Estimates from a network trained on simulations for known or invented materials:

* In6TiHf5 (Immm): ML-r²SCAN total DOS at the Fermi energy 0.53 per eV per atom
* CoCaF6 (R-3): ML-r²SCAN+U max. atomic moment 1.0 μ_B